Surrogate-model predictions:

Calculations on MgSc₄Pa₄F₂₉ (P1) with ML-DFT-HSE06 yield an estimated band gap of 1.0 eV.
Calculations on SnCrSiO₅ (P-1) with ML-DFT-HSE06 yield an estimated band gap of 2.8 eV.